Estimates, from a fitted model

For each compound: ML-estimated energy gap [eV]; ML-estimated melting point [kelvin]; ML-estimated formation enthalpy [eV/atom]; ML-estimated highest phonon frequency [cm^-1]
In2AgBr7 3.2, 530, -0.89, 235
monoclinic Mo1 Na2 O3 S1 (C2/m) 3.2, 960, -1.86, 852
InGaTe3 1.1, 960, -0.48, 231
CsKMnO2 2.7, 1100, -1.71, 507
Li0.85Rb0.15CoPO4 4.3, 1300, -2.30, 1158
Mg1 S3 Sr2 4.1, 1900, -2.20, 308
H16 I1 O18 Se8 3.9, 480, -0.76, 2458
Mg2GeS4 3.2, 1400, -1.19, 440
Cl1 In1 Te4 Y2 1.2, 1300, -1.34, 210
RbHgCl3 3.4, 630, -1.41, 256
As9 Li9 Si2 Sr5 1.5, 1500, -0.92, 466
tetragonal In0.1Ga0.9CuS2 (I-42d) 2.3, 1400, -0.73, 372
SbOCl0.06I0.94 2.2, 730, -0.94, 546
As1 Cr1 O1 Sr1 0.61, 1700, -1.77, 503
ordered K0.5Rb1.5MoO4 4.8, 1100, -2.22, 917
RbYSe2 3.2, 1700, -2.00, 193
Ag1 Cu2 P1 Se4 1.4, 940, -0.20, 386
Br4 I2 Rb2 Sn1 1.9, 720, -1.27, 206
rhombohedral As1 Cd1 Se3 (R-3) 1.8, 840, -0.31, 286
BaNaB5Cl9 5.1, 550, -1.40, 961
tetragonal AuIn5S7.8O0.2 (P-42c) 1.7, 1200, -0.65, 422
monoclinic P1 Te1 (P2_1/c) 1.4, 650, 0.02, 381
Ag2 Mg1 O2 S2 Sr2 2.4, 1600, -1.91, 498
Be3 Li1 Sb1 Te5 1.1, 1100, -0.45, 518